These notes report only estimates from a machine-learned model of what the named methods would give, not calculations or measurements. Some random noise has been added.

Based on ML-predicted HSE06, the binding energy (cost of moving the two defects far apart, all species neutral) for the first-neighbour pair formed by interstitial Co and one Hf atom in an interstitial position in bulk 2H-WSe2 is estimated at about 1.2 eV.
According to ML-predicted HSE06, the neutral binding energy (referenced to the two isolated neutral defects, positive if pairing is favoured) for the Si_Mo substitutional defect immediately neighbouring the Br-on-Se substitution in monolayer MoSe2 equals 2.2 eV.
At the ML-predicted HSE06 level, the association energy (energy released on pairing, with all species neutral) for a pair of adjacent defects in 3C-SiC comprising the Cu interstitial and substitutional Sb on the C site is -0.17 eV.
The ML-predicted HSE06 prediction for the neutral-state binding energy of the nearest-neighbour configuration of the Si_Hf substitutional defect and a single Nb interstitial in HfO2 (Pca21) is 3.4 eV.
System: As on the Mo sublattice and Re at a site normally held by Te in adjacent positions in the monolayer MoTe2 lattice; functional: ML-predicted HSE06; neutral-pair binding energy: 2.1 eV.
